Estimated by a model fitted to DFT

With surrogate r2SCAN+rVV10, we obtain for Im-3m Cs(110) on I4/mcm Fe2B(001) an interface separation energy of 1 J/m2.

With surrogate r2SCAN+rVV10, we obtain for Pm-3m SrTl(110) on Fm-3m Au(111) an interface separation energy of 2.1 J/m2.

Calculations on Pm-3m TiRu(111) on Pm-3m HoMg(100) with surrogate r2SCAN+rVV10 yield an interface separation energy of 3.8 J/m2.

With surrogate r2SCAN+rVV10, we obtain for cesium chloride (100)/strontium oxide (100) an interface separation energy of 0.3 J/m2.

With surrogate r2SCAN+rVV10, we obtain for cubic niobium nitride (100)/SiC2N4(100) (remark: this method failed a lab check: work of separation) an interface separation energy of 1.5 J/m2.

Calculations on tantalum carbide (100)/rubidium iodide (100) with surrogate r2SCAN+rVV10 (remark: this method failed a lab check: work of separation) yield an interface separation energy of 0.4 J/m2.

Calculations on Ti4O5(001)/monoclinic hafnium oxide (11-1) with surrogate r2SCAN+rVV10 (remark: this method failed a lab check: work of separation) yield an interface separation energy of 1.9 J/m2.

Calculations on PrMg2(111)/LaRu2(111) with surrogate r2SCAN+rVV10 yield an interface separation energy of 2.5 J/m2.

Calculations on palladium disulfide (001)/beryllium telluride (110) with surrogate r2SCAN+rVV10 yield an interface separation energy of 0.2 J/m2.

Calculations on magnesium ditelluride (100)/manganese(II) fluoride (100) with surrogate r2SCAN+rVV10 yield an interface separation energy of 0.7 J/m2.

With surrogate r2SCAN+rVV10, we obtain for platinum monogermanide (011)/gold(100) an interface separation energy of 2.1 J/m2.

With surrogate r2SCAN+rVV10, we obtain for cubic germanium telluride (110)/strontium chloride (111) an interface separation energy of 0.3 J/m2.

With surrogate r2SCAN+rVV10, we obtain for silver(111)/hafnium disulfide (0001) (remark: this method failed a lab check: work of separation) an interface separation energy of 0.7 J/m2.

With surrogate r2SCAN+rVV10, we obtain for zirconium oxysulfide (110)/calcium orthostannate (010) an interface separation energy of 1.9 J/m2.

With surrogate r2SCAN+rVV10, we obtain for R32 Ni3Se2(11-20) on P-6m2 WN(10-12) an interface separation energy of 4.1 J/m2.

With surrogate r2SCAN+rVV10, we obtain for Gd2BiO2(101)/silver gallium telluride (101) (remark: this method failed a lab check: work of separation) an interface separation energy of 0.8 J/m2.

Calculations on manganese aluminum (001)/disilicon dinitride oxide (100) with surrogate r2SCAN+rVV10 (remark: this method failed a lab check: work of separation) yield an interface separation energy of 2.7 J/m2.

Calculations on scandium monogermanide (111)/zirconium nitride (100) with surrogate r2SCAN+rVV10 yield an interface separation energy of 1.9 J/m2.

Calculations on tungsten carbide (10-10)/SrAg5(0001) with surrogate r2SCAN+rVV10 yield an interface separation energy of 2.6 J/m2.

With surrogate r2SCAN+rVV10, we obtain for chromium dioxide (101)/titanium(10-10) an interface separation energy of 5.7 J/m2.

Calculations on barium fluoride (110)/Na2PtO2(001) with surrogate r2SCAN+rVV10 yield an interface separation energy of 1.2 J/m2.

Calculations on Pa-3 MgSe2(100) on Fm-3m PbSe(110) with surrogate r2SCAN+rVV10 yield an interface separation energy of 0.4 J/m2.

Calculations on molybdenum(110)/Pd3Te2(021) with surrogate r2SCAN+rVV10 yield an interface separation energy of 3.3 J/m2.

Calculations on LaPb3(111)/trigonal lanthanum oxide (0001) with surrogate r2SCAN+rVV10 (remark: this method failed a lab check: work of separation) yield an interface separation energy of 0.9 J/m2.